A fitted model's guesses for known or invented materials

Formula  Symmetry  Case  Theory  Remark  Result
trigonal CsBaRhF6  P312  -  ML-DFT (r2SCAN)  -  hole effective mass 46 m_0
glassy phosphorus zirconium oxynitride (P0.8Zr0.2O1.175N0.817)  -  -  ML-DFT (r2SCAN)  a learned potential made the glass  εs 8.7
hexagonal tantalum metal  P6_3/mmc  manganese dissolved at low concentration  ML-DFT (r2SCAN)  -  enthalpy of dissolution of the solute from its elemental form 0.19 eV
orthorhombic HfTa3Co2  Fmm2  -  ML-r2SCAN, from the Fermi surface  -  ⟨ħω_p⟩ 2.83 eV
Li2B2Se7  C2/c  (110) surface  ML-DFT (r2SCAN)  -  E_vac − E_VBM 5.39 eV
tetragonal MgPtZn2  I4/mmm  (112)-oriented surface  ML-DFT (r2SCAN)  -  work function 4.25 eV
glassy SiCNH (atomic ratio Si:C:N:H = 4:56:8:32, 1.987 g/cm3)  -  -  ML-r2SCAN+rVV10  a learned potential made the glass  Young's modulus (Y) 132 GPa
glassy S0.74Ge0.17Ga0.09  -  -  ML-hybrid DFT (HSE06)  a learned potential made the glass  estimated bandgap without tail states 2.77 eV